Estimates for ideal, clean interfaces

ML-estimated r2SCAN+rVV10 predicts that a HfZrO$_{4}$(001) (P$\bar{1}$) [baddeleyite (001)]/HfO$_{2}$(001) (P4$_{2}$/nmc) junction has a work of interfacial separation of 3.51 J/m^2.

ML-estimated r2SCAN+rVV10 gives Pm-3n V3Si(100) on Fm-3m KF(100) (remark: this method failed a lab check: work of separation) a work of interfacial separation of 0.57 J/m^2.

ML-estimated r2SCAN+rVV10 gives a La(111) (Fm$\bar{3}$m)/AlN(0001)B (P6$_{3}$mc) junction (remark: this method failed a lab check: work of separation) a work of interfacial separation of 2.55 J/m^2.

ML-estimated r2SCAN+rVV10 predicts that Cmcm Sr3Sn2O7(100) on R-3 CaSnO3(01-12) has a work of interfacial separation of 2.03 J/m^2.

ML-estimated r2SCAN+rVV10 gives a PtGe$_{2}$(110) (Pnnm)/BaH$_{2}$(100) (Pnma) junction (remark: this method failed a lab check: work of separation) a work of interfacial separation of 1.02 J/m^2.

ML-estimated r2SCAN+rVV10 predicts that a Pb(100) (Fm$\bar{3}$m)/LiC(101) (Immm) junction (remark: this method failed a lab check: work of separation) has a work of interfacial separation of 0.36 J/m^2.

ML-estimated r2SCAN+rVV10 gives a MgF$_{2}$(100) (P4$_{2}$/mnm)/SnTe(111) (Fm$\bar{3}$m) junction a work of interfacial separation of 0.24 J/m^2.

ML-estimated r2SCAN+rVV10 gives P21/c Co2Al9(101) on P63/mmc VP(10-10) a work of interfacial separation of 2.55 J/m^2.

ML-estimated r2SCAN+rVV10 predicts that a C(110) (Fd$\bar{3}$m)/TbNiSb(110) (F$\bar{4}$3m) junction has a work of interfacial separation of 3.11 J/m^2.

ML-estimated r2SCAN+rVV10 predicts that a Co(111) (Fm$\bar{3}$m)/Ti$_{3}$Ge(101) (I$\bar{4}$) junction has a work of interfacial separation of 3.94 J/m^2.

ML-estimated r2SCAN+rVV10 gives Ce(001) on Al2SiO5(001) (andalusite structure) (remark: this method failed a lab check: a work of adhesion's change between two substrates) a work of separation (WoS) of 2.06 J/m^2.

ML-estimated r2SCAN+rVV10 gives a ZnFe$_{2}$O$_{4}$(100) (Fd$\bar{3}$m)/CuSbS$_{2}$(001) (Pnma) junction a work of interfacial separation of 1.26 J/m^2.

ML-estimated r2SCAN+rVV10 gives a SnF$_{3}$(100) (Fm$\bar{3}$m)/CaHCl(001) (P4/nmm) junction a work of interfacial separation of 0.44 J/m^2.

ML-estimated r2SCAN+rVV10 gives a LuRh$_{2}$(111) (Fd$\bar{3}$m)/PdCoO$_{2}$(0001) (R$\bar{3}$m) junction a work of interfacial separation of 4.77 J/m^2.

ML-estimated r2SCAN+rVV10 gives a NbB(001) (Cmcm)/TeO$_{2}$(101) (P4$_{1}$2$_{1}$2) junction (remark: this method failed a lab check: work of separation) a work of interfacial separation of 2.53 J/m^2.

ML-estimated r2SCAN+rVV10 predicts that a MgGeN$_{2}$(010) (Pna2$_{1}$)/CdP$_{2}$(110) (Pna2$_{1}$) junction has a work of interfacial separation of 0.83 J/m^2.

ML-estimated r2SCAN+rVV10 predicts that a Xe(100) (Fm$\bar{3}$m)/ZrO$_{2}$(100) (P4$_{2}$/nmc) junction has a work of interfacial separation of 0.2 J/m^2.

ML-estimated r2SCAN+rVV10 gives a HfRu(100) (Pm$\bar{3}$m)/BaHCl(001) (P4/nmm) junction (remark: this method failed a lab check: work of separation) a work of interfacial separation of 1.06 J/m^2.

ML-estimated r2SCAN+rVV10 gives a Cu(111)/CuAl2-type Ta$_{2}$Si(101) stack (remark: this method has passed no lab check, and failed one on pairs that react) a work of separation (WoS) of 3.47 J/m^2.

ML-estimated r2SCAN+rVV10 predicts that P21/c MoO2(10-1) on I4/mcm Ta5Si3(101) has a work of interfacial separation of 3.28 J/m^2.

ML-estimated r2SCAN+rVV10 predicts that an YSi(010) (Cmcm)/GaP(111)B (F$\bar{4}$3m) junction (remark: this method failed a lab check: work of separation) has a work of interfacial separation of 1.99 J/m^2.

ML-estimated r2SCAN+rVV10 gives a Na(110) (Im$\bar{3}$m)/Si$_{2}$CN$_{4}$(100) (Aea2) junction (remark: this method failed a lab check: work of separation) a work of interfacial separation of 1.13 J/m^2.

ML-estimated r2SCAN+rVV10 gives a TiAlN$_{2}$(001) (P4/mmm) [rock salt (100)]/NbGa$_{3}$(001) (I4/mmm) junction a work of interfacial separation of 2.11 J/m^2.

ML-estimated r2SCAN+rVV10 predicts that C2/c Cu6Sn5(100) on F-43m TiNiSn(110) (remark: this method failed a lab check: work of separation) has a work of interfacial separation of 2.54 J/m^2.

ML-estimated r2SCAN+rVV10 gives a GeS(001) (Pnma)/InP(110) (F$\bar{4}$3m) junction a work of interfacial separation of 0.45 J/m^2.

ML-estimated r2SCAN+rVV10 gives a Pd$_{3}$Sn(110) (Pm$\bar{3}$m)/Cr$_{3}$C(001) (Pnma) junction a work of interfacial separation of 4.25 J/m^2.

ML-estimated r2SCAN+rVV10 gives a Nb$_{4}$AlC$_{3}$(0001) (P6$_{3}$/mmc)/MgSe(100) (Fm$\bar{3}$m) junction (remark: this method failed a lab check: work of separation) a work of interfacial separation of 1.76 J/m^2.

ML-estimated r2SCAN+rVV10 gives a LiI(110) (Fm$\bar{3}$m)/ZnGeO$_{3}$(0001) (R$\bar{3}$) junction a work of interfacial separation of 0.69 J/m^2.

ML-estimated r2SCAN+rVV10 gives a ZrIr$_{3}$(111) (Pm$\bar{3}$m)/Tb(0001) (P6$_{3}$/mmc) junction a work of interfacial separation of 4.2 J/m^2.

ML-estimated r2SCAN+rVV10 predicts that a Ni(111)/Nb-terminated aluminium diboride-type NbB$_{2}$(0001) stack (remark: this method has passed no lab check, and failed one on pairs that react) has a work of separation (WoS) of 5.31 J/m^2.

ML-estimated r2SCAN+rVV10 gives Fd-3m LaRh2(111) on P42/mnm TiO2(101) (remark: this method failed a lab check: work of separation) a work of interfacial separation of 2 J/m^2.

ML-estimated r2SCAN+rVV10 gives P63mc BeO(11-20) on Fm-3m NaF(100) a work of interfacial separation of 1.04 J/m^2.